# Output of a DFT surrogate for known or invented materials (not first-principles results)

- Cs2CrCl2F4 (I4/mmm): ML-r2SCAN+U shifted to the HSE06 gap refractive index at 589 nm (along c) 1.70
- AgAl7S8 (Pbca, orthorhombic): ML-r2SCAN+rVV10 shifted to the HSE06 gap refractive index at 589 nm (along c) 2.48